A fitted model's guesses for real and hypothetical materials

crystal  theory  remark  work per unit area to separate the interface into two free surfaces [J/m2]
Fd-3m C (100)/Pnma PtSi (011) junction  ML-r²SCAN+rVV10  this method failed a lab check  3.40
R-3m B6P(0001) on P63/mmc MoTe2(0001)  ML-r²SCAN+rVV10  this method failed a lab check  0.79
Fm-3m ZrN (100)/P-4m2 AlInAs₂ (100) [zincblende (110)] junction  ML-r²SCAN+rVV10  this method failed a lab check  1.26
I-4 ZnGa₂Te₄ (100)/I4₁/amd YSi₂ (001) junction  ML-r²SCAN+rVV10  this method failed a lab check  0.64
Fm-3m ZrC(100) on R-3c ScBO3(10-14)  ML-r²SCAN+rVV10  this method failed a lab check  0.88
P2₁/m MoTe₂ (001)/F-43m GaAs (110) junction  ML-r²SCAN+rVV10  this method failed a lab check  0.26
I4/mmm TiAl₃ (001)/P3₁21 IrGe₄ (0001) junction  ML-r²SCAN+rVV10  this method failed a lab check  3.16
Fm-3m Ni (111)/Fd-3m La₂Hf₂O₇ (110) junction  ML-r²SCAN+rVV10  this method failed a lab check  0.99
P-6m2 NbN(10-11) on Fm-3m MgO(100)  ML-r²SCAN+rVV10  this method failed a lab check  1.68
P6/mmm ThNi₂ (10-11)/I4/mcm Mo₅Si₃ (110) junction  ML-r²SCAN+rVV10  this method failed a lab check  3.75
Pmmn RuB₂ (110)/Cmmm Ta₅B₆ (010) junction  ML-r²SCAN+rVV10  this method failed a lab check  4.86
Fm-3m RbF (100)/P6₃/mmc Li₃P (10-10) junction, coincidence cell 2  ML-r²SCAN+rVV10  this method failed a lab check  0.59